Calculated results with some random noise added

aluminum nitride, B_Al–Si_Al pair
functional: approximate hybrid DFT (HSE06)
binding energy E_b (positive means attraction) for (B_Al-Si_Al)[+1] formed from B_Al[0] + Si_Al[+1]: -0.22 eV

monoclinic hafnium oxide (P2_1/c, monoclinic), Lu_Hf–Ti_Hf pair
functional: approximate hybrid DFT (HSE06)
binding energy E_b (positive means attraction) for (Lu_Hf-Ti_Hf)[-3] formed from Lu_Hf[-1] + Ti_Hf[-2]: -0.15 eV

alpha-quartz germanium dioxide (P3_121, trigonal), Si_Ge–V_O pair
functional: approximate hybrid DFT (HSE06)
binding energy E_b (positive means attraction) for (Si_Ge-V_O)[0] formed from Si_Ge[0] + V_O[0]: -0.97 eV

wurtzite ZnO (P63mc), In on Zn's site next to Si on Zn's site
functional: approximate hybrid DFT (HSE06)
binding energy E_b (positive means attraction) for neutral defects: -0.55 eV

diamond cubic Si (Fd-3m), Ga on Si's site next to P on Si's site
functional: approximate hybrid DFT (HSE06)
binding energy E_b (positive means attraction) for Fermi level at the conduction band minimum: 0.99 eV

4H-silicon carbide (P6_3mc, hexagonal), Cl_C–Si_C pair
functional: approximate hybrid DFT (HSE06)
binding energy E_b (positive means attraction) for neutral defects: -0.21 eV

beta-gallium oxide, N_O–V_Ga pair
functional: approximate hybrid DFT (HSE06)
remark: N_O–v_Ga can rearrange into a lower defect; v_Ga can rearrange into a lower defect
binding energy E_b (positive means attraction) for (N_O-V_Ga)[-3] formed from N_O[0] + V_Ga[-3]: 0.02 eV

ordered Hf0.5Zr0.5O2 (Pc, monoclinic), Ta_Hf–H_i pair, ordered alloy structure
functional: approximate hybrid DFT (HSE06)
binding energy E_b (positive means attraction) for (Ta_Hf-H_i)[-1] formed from Ta_Hf[0] + H_i[-1]: 0.58 eV

IGZO (P2/m, monoclinic), N_O–H_i pair, ordered alloy structure
functional: approximate hybrid DFT (HSE06)
remark: N_O–H_i(+5) may not be converged; N_O(+4) may not be converged
binding energy E_b (positive means attraction) for (N_O-H_i)[+5] formed from N_O[+4] + H_i[+1]: -1.63 eV

2H-molybdenum disulfide (P6_3/mmc, hexagonal), C_S–Se_S pair
functional: approximate hybrid DFT (HSE06)
binding energy E_b (positive means attraction) for Fermi level at the valence band maximum: -0.09 eV

monoclinic zirconia, Nb_Zr–Si_Zr pair
functional: approximate hybrid DFT (HSE06)
binding energy E_b (positive means attraction) for (Nb_Zr-Si_Zr)[+1] formed from Nb_Zr[+1] + Si_Zr[0]: 0.06 eV

alpha-alumina (R-3c, rhombohedral), Ga_Al–H_i pair
functional: approximate hybrid DFT (HSE06)
binding energy E_b (positive means attraction) for (Ga_Al-H_i)[-1] formed from Ga_Al[0] + H_i[-1]: 0.22 eV

tungstenite (tungsten disulfide) (P6_3/mmc, hexagonal), Nb_W–V_W pair
functional: approximate hybrid DFT (HSE06)
binding energy E_b (positive means attraction) for (Nb_W-V_W)[-2] formed from Nb_W[-1] + V_W[-1]: -0.18 eV

bixbyite indium oxide (Ia-3, cubic), Ga_In–H_i pair
functional: approximate hybrid DFT (HSE06)
binding energy E_b (positive means attraction) for neutral defects: 0.53 eV

germanium, C_Ge–Sn_Ge pair
functional: approximate hybrid DFT (HSE06)
binding energy E_b (positive means attraction) for Fermi level at the valence band maximum: 0.38 eV

BN (F-43m), Be on B's site next to a vacancy of N
functional: approximate hybrid DFT (HSE06)
remark: v_N can rearrange into a lower defect
binding energy E_b (positive means attraction) for neutral defects: 6.4 eV